# Estimates from a network trained on simulations for known or invented materials

## Cu-Pd-In compound Cu4PdIn5 (P4/mmm)
ML-r²SCAN results
Drude plasma energy ħΩ_p: 7.27 eV

## Ca-Y-Bi-Pd compound Ca2Y13Bi2Pd27 (P-1)
ML-r²SCAN results
heat of formation: -0.86 eV/atom

## LaGe contact on BAs(001)
ML-r2SCAN with HSE06 band edges results
remark: this method failed a lab check
electron barrier height: 1.15 eV

## SrCa3O4 (P3121)
ML-HSE06 results
predicted energy gap: 5.00 eV

## tetragonal Na3PaF8(110)/monoclinic Lu2Si2O7(010)
ML-r2SCAN+rVV10 with HSE06 band edges results
valence band offset (Na3PaF8 relative to Lu2Si2O7): -3.00 eV

## PtTi6N4 (Cmcm)
ML-r²SCAN results
predicted energy gap: 0.00 eV

## V2O5 (Pmmn)
ML-r²SCAN results
r2SCAN high-frequency relative permittivity: 5.08

## amorphous 37.9Al2O3-46.9SiO2-15.2ZrO2 (mol%)
ML-r2SCAN with HSE06's shift results
remark: a learned potential made the glass; this method failed a lab check
predicted Tauc bandgap E_g: 5.72 eV